Neural-network predictions for real and hypothetical materials (not simulated directly)

[ML-DD-RSH-CAM] LiCuO [#139], nitrogen-on-oxygen substitution (remark: further charges may be stable): E(0/-) - E_VBM = 1.78 eV
[ML-r2SCAN+rVV10] Ba₂AuGaSe₅ [#36]: effective hole mass = 1.18 m0
[ML-r2SCAN+rVV10] As(0001) covered by V₃Si(100) (remark: this method failed a lab check): work of separation = 2.58 J/m2
[ML-DFT (r2SCAN)] YPd3 on GaN(000-1): interfacial energy = 1.17 J/m2